PtZnAg$_2$S$_4$ [P1] was studied in ML-r²SCAN+rVV10, where its predicted electronic band gap E$_g$ with SOC included equals 0.57 eV.

Within ML-HSE06 hybrid DFT, Re$_3$Cl$_7$ [Cmce] is found to have a predicted electronic band gap E$_g$ with SOC included of 2.53 eV.

PuCsTeSe [R3m] was studied in ML-r²SCAN+rVV10, where its predicted electronic band gap E$_g$ with SOC included equals 0.34 eV.

USc$_2$LiN$_4$ [I4/mmm] was studied in ML-r2SCAN meta-GGA, where its predicted electronic band gap E$_g$ with SOC included equals 0.28 eV.

Within ML-r2SCAN meta-GGA, NbLaSr$_2$O$_6$ [P2$_1$/c] is found to have a predicted electronic band gap E$_g$ with SOC included of 3.75 eV.

Within ML-r²SCANh, Ca$_{16}$AsNb$_7$O$_{24}$N$_8$ [Cm] is found to have a predicted electronic band gap E$_g$ with SOC included of 3.58 eV.

Within ML-HSE06 hybrid DFT, EuBaCsH$_3$Te [I4mm] is found to have a predicted electronic band gap E$_g$ with SOC included of 1.78 eV.

Pt$_2$Au$_6$N [P2$_1$/c] was studied in ML-r2SCAN meta-GGA, where its predicted electronic band gap E$_g$ with SOC included equals 0.00 eV.